# Values estimated by a neural network for possibly hypothetical materials (not calculations)

We ran ML-r2SCAN on BaO₄Zn₃(001) (P2₁) and found that its E_vac − E_VBM is 4.5 eV.
We ran ML-r2SCAN on the ruthenium–zirconium anti-site defect pair in PdRuZr₂ (P4/mmm) (charge: 0) and found that its formation energy of a close antisite pair is 2.1 eV.
When B₄Be₂S₁₂SiTh (P2₁/c) is calculated with ML-r2SCAN+rVV10, the electron effective mass is 2.3 m₀.
When AuGa₃Y (Amm2) is calculated with ML-r2SCAN, the E_form is -0.5 eV per atom.
We ran ML-r2SCAN+rVV10 with HSE06 band edges on the Ta₃N₅ (110) (pseudobrookite structure)/Pb (111) interface and found that its n-SBH is 0.3 eV.
We ran ML-r2SCAN on NiPdSiSn (P4̄m2) and found that its E_form is -0.3 eV per atom.
When Ge₁₆Mo₇Ta(112) (I4/mmm) is calculated with an ML model of the study of adsorption in HSE06 (starting from r2SCAN's structures), the E_ads of CO (HSE06) is -1.8 eV.
We ran ML-HSE06 on AsN₃Sr₂(11̄0) (P1) (from the bulk band edges) and found that its E_vac − E_VBM is 3.6 eV.